These calculated values have been blurred a little, so none is exact

{"compound": "β-silicon nitride", "system": "P_Si–Si_N pair", "method": "approximate HSE06 hybrid DFT", "remark": "P_Si–Si_N(+2) can rearrange into a lower defect; the host may rearrange around P_Si–Si_N(+2); P_Si–Si_N(0) can rearrange into a lower defect; P_Si–Si_N can rearrange into a lower defect", "transition level below conduction band (+2/0) [eV]": 3.9}
{"compound": "zinc-blende SiGe", "space_group": "F-43m", "system": "Ga_Si–F_i pair, ordered alloy", "method": "approximate HSE06 hybrid DFT", "remark": "Ga_Si–F_i(0) can rearrange into a lower defect; Ga_Si–F_i can rearrange into a lower defect", "transition level below conduction band (0/-2) [eV]": 0.2}
{"compound": "θ-aluminum oxide", "system": "Ga_Al–V_Al pair", "method": "approximate HSE06 hybrid DFT", "transition level below conduction band (0/-1) [eV]": 5.25}
{"compound": "monoclinic hafnia", "system": "Sc_Hf–V_O pair", "method": "approximate HSE06 hybrid DFT", "transition level below conduction band (+1/0) [eV]": 1.29}
{"compound": "2H-aluminum nitride", "system": "Ca_Al–Li_Al pair", "method": "approximate HSE06 hybrid DFT", "transition level below conduction band (0/-2) [eV]": 3.6}
{"compound": "A-type lanthana", "system": "Ge_La–Ge_La pair", "method": "approximate HSE06 hybrid DFT", "transition level below conduction band (0/-2) [eV]": 1.41}
{"compound": "4H-silicon carbide", "system": "As_Si–As_Si pair", "method": "approximate HSE06 hybrid DFT", "remark": "a level of As_Si–As_Si(0) may be missing", "transition level below conduction band (+2/0) [eV]": 0.43}
{"compound": "cubic Sc2O3", "space_group": "Ia-3", "system": "N on O's site next to interstitial H", "method": "approximate HSE06 hybrid DFT", "transition level below conduction band (0/-2) [eV]": 1.01}
{"compound": "2H-WS2", "space_group": "P63/mmc", "system": "N on S's site next to Ta on W's site", "method": "approximate HSE06 hybrid DFT", "transition level below conduction band (0/-1) [eV]": 1.47}
{"compound": "β-Ga2O3", "space_group": "C2/m", "system": "Ca on Ga's site next to Cl on O's site", "method": "approximate HSE06 hybrid DFT", "transition level below conduction band (+1/0) [eV]": 3.48}
{"compound": "Si2N2O", "space_group": "Cmc21", "system": "N on O's site next to a vacancy of O", "method": "approximate HSE06 hybrid DFT", "transition level below conduction band (-1/-2) [eV]": 0.53}
{"compound": "rhombohedral LAO", "system": "N_O–V_La pair", "method": "approximate HSE06 hybrid DFT", "transition level below conduction band (+1/-3) [eV]": 3.27}
{"compound": "rock-salt magnesia", "system": "Sc_Mg–V_O pair", "method": "approximate HSE06 hybrid DFT", "transition level below conduction band (+2/+1) [eV]": 3.13}
{"compound": "cubic Y2O3", "space_group": "Ia-3", "system": "Zr on Y's site next to a vacancy of O", "method": "approximate HSE06 hybrid DFT", "transition level below conduction band (-1/-2) [eV]": 0.34}
{"compound": "monoclinic zirconium dioxide", "system": "Cl_O", "method": "approximate HSE06 hybrid DFT", "transition level below conduction band (+1/0) [eV]": 0.9}